We used a machine-learned model to estimate what the named method would give for every value below; these are not calculations or measurements. Some random noise has been added.

Our ML-predicted r2SCAN estimate of the relaxed adhesion energy (work per area to split the interface, minimized over which surface keeps the impurity) for W(110)/TaN-ended tungsten carbide-type TaN(10-11) with an amount of O equivalent to 0.83 ML between film and substrate (remark: not checked against measurements) is 1.75 J/m².
The neutral binding energy (referenced to the two isolated neutral defects, positive if pairing is favoured) for the nearest-neighbour pair of S on the Se sublattice and Ta on the W sublattice in monolayer WSe2, according to ML-predicted HSE06, is about 1.1 eV.
Here the work of separation after relaxation for the Fe(110)/BaO-ended cubic perovskite-type BaTiO3(001) interface with an amount of O equivalent to 0.20 ML (remark: not checked against measurements) is given by ML-predicted r2SCAN as 0.1 J/m2.
According to ML-predicted HSE06, the interstitial-to-cluster binding energy for a vacancy whose nearest neighbours include three Sn in Si with one Ni atom in an interstitial position attached (remark: all defects neutral) equals 1.51 eV.
Property: pairing energy (isolated neutral defects minus neutral pair, positive if bound); system: the 1NN complex of the Ag_i defect with Cl occupying one O site in LaAlO3 (R-3c); ML-predicted HSE06 value: about 0.3 eV.
Applied to an added Cr atom on top of the layer and the In_Mo substitutional defect in adjacent positions in the monolayer MoSe2 lattice, ML-predicted HSE06 gives the defect-pair binding energy (all species neutral, positive for attraction) as 3.0 eV.
Note on the 1NN complex of the W-on-Zr substitution with the Si monovacancy in zircon, ZrSiO4: neutral-state binding energy with ML-predicted HSE06 is 4.3 eV.
For Ag(111) on MgAl2O4(001) (spinel structure) with 7.7 Si atoms per square nanometre where the two meet (remark: not checked against measurements), the interfacial work of separation at the ML-predicted r2SCAN level of theory is 0.01 J/m².
Based on ML-predicted HSE06, the binding energy (separated minus paired, all defects neutral) for the Sn_Al substitutional defect directly beside a vacancy on the Al sublattice in α-Al2O3 is estimated at 6.68 eV.
The predicted neutral-pair binding energy for Sc at an interstitial site and the N interstitial in adjacent positions in the HfSiO4 (I41/amd) lattice, using ML-predicted HSE06, is 5.42 eV.
As for P at a site normally held by Si placed at the TaPt2-on-Si(001) interface (remark: an idealized interface), the segregation energy (energy change on moving the dopant from inside the semiconductor to its most stable interface site) with ML-predicted r2SCAN comes out at about -0.5 eV.
Result for Si occupying one F site and interstitial Li on neighbouring sites in fluorite CaF2, ML-predicted HSE06 level, neutral-pair binding energy: 3.0 eV.
At the ML-predicted HSE06 level, the binding energy for an extra Sc atom between lattice sites and a single Nb interstitial on neighbouring sites in MgO (remark: all defects neutral) is 4.2 eV.
If you need the sequential binding energy (energy with which the preformed neutral cluster holds one further neutral interstitial) for silicon containing a single Ta interstitial attached to a complex of one vacancy and two Se on adjoining lattice sites, ML-predicted HSE06 gives 1.7 eV.
For O substituting for Si paired with an extra Ni atom between lattice sites at nearest-neighbour distance in SiGe, ordered as zinc blende (the real alloy is random) (remark: all defects neutral), the binding energy at the ML-predicted HSE06 level of theory is 1.5 eV.
For a vacancy decorated with two S and one B on adjacent substitutional sites in Ge (Fd-3m) (remark: all defects neutral), the total vacancy-dopant binding energy at the ML-predicted HSE06 level of theory is 4.4 eV.
Density functional theory with ML-predicted r2SCAN+rVV10 puts the separation energy per unit area (after relaxation, impurity kept on the side that minimizes the energy) for the Ru(0001)/ZrC(110) (rock salt structure) interface after the addition of C at 1/3 monolayer coverage (remark: this method has passed no lab check, and failed one on pairs that react) at 4.0 J/m2.
